Estimates for ideal, clean interfaces

ML-r2SCAN+rVV10 predicts that cubic Ca(111) on a fcc Cu(100) substrate has a work of separation (WoS) of 2.14 J/m².

ML-r2SCAN+rVV10 predicts that hexagonal Li3P(10-10) on a rhombohedral Sb2Te2Se(0001) substrate has a work of separation (WoS) of 0.38 J/m².

ML-r2SCAN+rVV10 predicts that orthorhombic In4Se3(010) on a cubic AlAs(100) substrate has a work of separation (WoS) of 0.68 J/m².

ML-r2SCAN+rVV10 predicts that orthorhombic FeB(210) on an orthorhombic SrNbO3(101) substrate has a work of separation (WoS) of 2.69 J/m².